Estimated by a model fitted to DFT

- monoclinic HfO2 in P21/c, interstitial N in the first coordination shell of interstitial K: ML-predicted HSE06 (remark: shallow levels aren't counted) transition level above valence band (+2/0) 2.27 eV
- Hf0.5Zr0.5O2 in hafnia's polar orthorhombic form, with Hf and Zr in alternate (001) planes, Lu on Zr's site next to Ti on Hf's site: ML-predicted HSE06 (remark: shallow levels aren't counted) transition level above valence band (-1/-2) 3.9 eV
- 3C-SiC, N_C substitution paired with platinum on the carbon site: ML-estimated HSE06 (remark: shallow levels aren't counted) transition level for +3/+2 relative to the VBM 0.25 eV
- MgO in Fm-3m, nearest-neighbor pair of interstitial Co and B replacing a Mg atom: surrogate HSE06 (remark: shallow levels aren't counted) transition level above valence band (+3/+2) 2.46 eV
- h-BN, Na on B's site next to Ta on B's site: estimated HSE06 (remark: shallow levels aren't counted) thermodynamic +2/+1 level above the valence band 0.74 eV
- monoclinic ZrO2, Sr_Zr-Na_i complex: ML-predicted HSE06 (remark: shallow levels aren't counted) transition level above valence band (+1/-1) 1.16 eV
- diamond-cubic Ge in Fd-3m, As on Ge's site next to Au on Ge's site: ML-HSE06 (remark: shallow levels aren't counted) energy of the -1/-2 transition above the valence band top 0.71 eV
- CuAu-type InGaAs2, Ba-on-In substitution in the first coordination shell of N occupying one As site, an ordered alloy: ML-HSE06 (remark: shallow levels aren't counted) transition level above valence band (0/-1) 0.08 eV